Machine-learning estimates

Task: estimate the ML-r2SCAN result for Mo$_{2}$Cd$_{4}$V$_{5}$Ta$_{5}$ [P$\bar{4}$m2].
Answer: mean-field critical temperature 314 K

Task: estimate the ML-r2SCAN result for MnCo3Ge2 [Cmmm].
Answer: R at λ = 550 nm 48.7 %

Task: estimate the ML-r2SCAN + spin-orbit coupling result for Au$_{2}$RhPtTaO$_{9}$ [P1].
Answer: SOC-induced valence-band spin splitting 65.58 meV

Task: estimate the ML-r2SCAN result for Ti$_{3}$TaTh$_{3}$PO$_{17}$ [P1].
Answer: position of the strongest infrared absorption band 625 cm^-1

Q: What does ML-r2SCAN give for In$_{22}$ZnAs$_{16}$N$_{5}$ [P3m1]?
A: The visible light transmission (VLT) through a 10 nm film is 48.5 %.

Q: What does ML-r2SCAN+rVV10 give for BiLiO$_{2}$ [P2$_{1}$/c]?
A: The magnetization M is 0.000 Bohr magnetons per atom.

Task: estimate the ML-r2SCAN+rVV10 result for Nd$_{4}$Se$_{3}$Br$_{6}$ [C2/c] (at 300 K).
Answer: lattice heat conductivity 0.56 W/mK

Task: estimate the ML-r2SCAN+rVV10 result for Y3Ag4BiO8 [Ibam].
Answer: average volume per atom 15.8 Å^3/atom

Q: What does ML-r2SCAN give for Sn$_{3}$CuCo$_{4}$Ca$_{2}$ [P$\bar{4}$m2]?
A: The R at λ = 650 nm is 56.4 %.

Task: estimate the ML-r2SCAN result for Cs$_{3}$LaAs$_{2}$O$_{8}$ [P$\bar{3}$m1].
Answer: DOS effective mass m$_{d}$* of the conduction band 0.49 m0

Task: estimate the ML-HSE06 + spin-orbit coupling result for the AlAsP (P content 37.5%)/In$_{0.5}$Al$_{0.25}$Ga$_{0.25}$P heterojunction on a (001) Al$_{0.9375}$Ga$_{0.0625}$As substrate.
Answer: estimated energy gap of the first layer 1.90 eV

Task: estimate the ML-r2SCAN and r2SCAN+rVV10 result for Sn$_{2}$MgS$_{3}$ [Immm].
Answer: birefringence magnitude 0.692

Task: estimate the ML-r2SCAN result for NaBiS$_{2}$O$_{8}$ [P2$_{1}$/m].
Answer: gap to the next-higher conduction band 0.14 eV

Q: What does ML-r2SCAN give for Zr$_{2}$Y$_{2}$O$_{5}$S$_{2}$ [I4/mmm]?
A: The universal elastic anisotropy (A$_{U}$) is 0.62.

Task: estimate the ML-r2SCAN result for Nb$_{7}$Ta$_{8}$BiO$_{40}$ [Cm].
Answer: lattice vibrational free energy at 50 K 68.4 meV per atom

Q: What does ML-r2SCAN give for PdMn$_{3}$Ti$_{8}$Ta$_{8}$ [P312]?
A: The imaginary part of the dielectric function at 633 nm is 26.7.